Approximate values: calculated results with some random noise added.

Property: metastable transition level below conduction band (-1/-2); system: the P–B complex (P_Si–B_Si) in Si2N2O (No. 36); approximate HSE06 value: 2.2 eV.
Within approximate r2SCAN+rVV10 with HSE06 band edges, the valence offset (film less substrate) for cubic Sc2O3 (100) on cubic GeTe (100) comes to -4.0 eV.
The approximate r2SCAN+rVV10 prediction for the unrelaxed work of separation of Sb (0001)/monolayer h-BN is 0.3 J/m².
If approximate HSE06 is used for the Si–Ga complex (Si_Al–Ga_Al) in alpha-Al2O3 (No. 167), the resulting binding energy (positive if they attract) (between neutral defects) is about 0.31 eV.
According to approximate HSE06, the partition energy (inside AlN less inside GaN) for In in place of Al or Ga at the interface of AlN on GaN(0001) (2.85×10¹⁴ per cm²) equals -0.22 eV.
System: Sn interstitial migration in LiTaO3 (No. 161, rhombohedral, charge state +4) (remark: In r2SCAN the search met a form with two or more host atoms on other elements' sites, 2.0 eV under the path's top); functional: approximate r2SCAN; migration barrier (in all three dimensions): about 4.3 eV.
For the migration barrier (within the (0 0 1) plane) of V_Si-mediated As_Si diffusion in SiC (No. 186, 4H, charge state -2, unpaired electrons: 1), approximate HSE06 yields 2.67 eV.
For a system consisting of Ca on Al's site next to Ca on Al's site in alpha-Al2O3 (R-3c), the approximate r2SCAN lowest energy found relative to the nearest pair (charge -2, 3.85 Å apart) is -0.1 eV.
Within approximate HSE06, the transition level below conduction band (0/-1) for the vacancy–vacancy complex (V_Ca–V_Ca) in cubic CaF2 (remark: the host may rearrange around v_Ca–v_Ca(0); the host may rearrange around v_Ca–v_Ca(-1)) comes to 7.44 eV.
